Machine-learning estimates, not calculations

[surrogate HSE06] 4H-SiC, complex of a Si_C substitution and Te substituting for C (remark: shallow levels aren't counted): +2/0 transition level relative to the CBM (downward) = 0.77 eV